Estimates, from a fitted model

For each compound: ML-estimated band gap E_g [eV]; ML-estimated linear thermal expansion coefficient [10⁻⁶/K]; ML-estimated high-frequency permittivity; ML-estimated mean atomic volume [Å³]; ML-estimated bulk modulus [GPa]
PdNF, 1.69 12.5 6.6 13.0 55
Ba₃In₂O₁₆V₄, 2.74 9.5 3.72 15.0 66
Cd₀.₉₈Co₀.₀₂O, 2.47 13.6 5.3 13.0 149
BaCdTe₂, 1.80 15.8 7.5 35 31.5
Cu₀.₄₅In₁.₅₅Se₂.₀₁, 0.98 8.6 7.7 27 43.8
Na0.15Li0.85YV4O12, 2.81 7.5 4.02 13.2 75
Mg₃Sb₀.₀₄As₀.₉₆N, 1.31 12.5 8.5 15.2 89
F₇NaZr₂, 3.22 16.5 2.73 13.8 55
CuH₂O₄W, 2.19 13.1 4.68 10.6 55
Al₃Au₄O₁₂Yb (space group R32, #155), 2.12 7.1 5.2 11.7 142
CsDyHgTe₃, 1.70 21.4 7.1 37 21.2
Na₂.₁Ca₀.₉CdSb₂, 0.85 21.9 10.5 28 33.9
K3Na3Te6Sb4Se4, 1.04 26.2 8.4 33 18.7
BiLiO₆Sn₂, 3.23 9.6 4.54 12.4 140
IrInO4, 0.51 4.7 10.9 11.5 219
Ge₀.₀₆Sn₀.₉₄S, 1.14 14.8 13.0 24 33.8
Hf₃Rb₄Se₁₄, 1.92 24.1 5.9 30 22.7
Li₀.₂₅Hg₀.₇₅AsS₂, 2.06 23.0 7.9 23 26.3
InSe₄SiTl (space group I4̄, #82), 2.13 12.8 6.8 28 23.6
BaCaRu2PtO8, 0.36 9.3 7.4 12.6 137
Be₂N₅SrVZn₂, 2.27 8.7 6.1 11.2 134
Ag₃LiTe₄Ti, 1.36 14.3 7.1 28 27.3
Ca4La3PrO10, 5.15 11.6 3.97 15.6 111
NaNdO₁₂Ta₄, 4.13 6.7 4.53 12.5 165
Bi₃Cd₄In₅Rb₂Se₁₇, 1.64 13.3 7.1 29 26.7
Ni0.96Sc0.04O, 3.78 11.2 5.3 9.2 192
thulium niobate, 4.89 8.6 4.55 12.0 177
GaAs₀.₈₈Sb₀.₁₂ (space group F4̄3m, #216), 1.09 6.2 11.7 23 71
Ba₀.₉₃Sn₀.₀₇Ta₂O₆, 3.72 6.7 4.55 13.7 142
SrScCuO₀.₁S₂.₉, 2.20 14.1 6.4 19.7 68
Ag2.95Cs0.05AsS3, 2.08 17.8 7.1 21 27.5
RbNi2BCl2O3 (space group R32), 3.72 17.6 2.78 18.3 32.0